Estimates, from a fitted model

For each compound: ML-estimated bandgap [eV]; ML-estimated modulus of compression [GPa]; ML-estimated Debye temperature [K]; ML-estimated thermal conductivity κ [W m⁻¹ K⁻¹]; ML-estimated mean atomic volume [Å^3]
Cs$_{1.92}$Sn$_{0.08}$CuCl$_{4}$ [Pnma] = 2.05, 13.7, 130, 0.59, 32.8
Si3Te2O10 = 5.02, 48.8, 410, 2.98, 13.15
SrYCuS$_{2.94}$Te$_{0.06}$ = 2.47, 62, 300, 1.50, 21.7
LiGeEr$_{0.1}$In$_{0.9}$O$_{4}$ = 4.55, 110, 450, 4.18, 11.75
In0.71Ga1.29HgSe4 = 1.80, 37.7, 190, 1.01, 26.3
H$_{5}$SnC$_{2}$SClN$_{6}$ = 3.44, 16.2, 250, 1.59, 12.67
BaAgPO4 = 4.12, 68, 290, 1.21, 14.96
Ga$_{6}$PdSe$_{13}$Zn$_{3}$ = 1.98, 47.1, 250, 2.39, 23.8
Al$_{6}$InS$_{5}$ = 1.90, 49.1, 340, 3.01, 20.8
BiIrTi [F$\bar{4}$3m] = 1.45, 142, 240, 8.1, 20.0
Pb1.83Mg0.16Nb1.84O6.39 = 3.44, 90, 310, 1.13, 14.02
La$_{1.95}$Nd$_{0.05}$O$_{3}$ = 5.40, 113, 350, 2.66, 17.28
Sr$_{3}$Zn$_{0.85}$Pd$_{0.15}$Ta$_{2}$O$_{9}$ = 3.63, 151, 370, 2.17, 12.85
AsH$_{3}$NiO$_{5}$ = 4.06, 57, 450, 3.17, 9.66
Ag$_{2}$AsK = 0.85, 32.5, 170, 0.91, 25.3
Tl2MoCl5.2F0.8 [I4/mmm] = 1.93, 19.6, 140, 0.62, 25.8